# Properties predicted by machine learning (not first-principles results)

The (11-21) surface of AsF5 [P63/mmc] was studied in ML-r²SCAN+rVV10, where its E_surf equals 0.09 J m-2.